Surrogate-model predictions for possibly hypothetical materials.

[ML-DFT-r2SCAN] Be9AlCoTe6Pd [P-1]: hole mass = 0.55 m_e